Machine-learning estimates, not calculations

2H-MoS2 (space group P63/mmc), La on Mo's site next to Nb on Mo's site | estimated HSE06 (remark: shallow levels aren't counted) | transition level above valence band (0/-1) 0.44 eV
3C-SiC, substitutional gold on the carbon sublattice beside an As_Si substitution | ML-HSE06 (remark: shallow levels aren't counted) | -1/-2 ionization level above the VBM 1.85 eV